Machine-learning estimates, not calculations

With ML-hybrid DFT (HSE06), we obtain for Mo on Hf's site next to Sn on Hf's site in monoclinic HfO2 (space group P21/c) a pair binding energy (energy cost of separating the pair) for Fermi energy at the conduction band edge of -0.56 eV.